Estimates, from a fitted model

Sc2Ti2O7 sample notes — ML-estimated high-frequency dielectric constant should be 6.5.

S5P0.9Al2.1 (space group I4/mcm) sample notes — ML-estimated high-frequency dielectric constant should be 4.17.

V2Fe0.04Ni0.96O6 (space group P42/mnm) sample notes — ML-estimated high-frequency dielectric constant should be 4.69.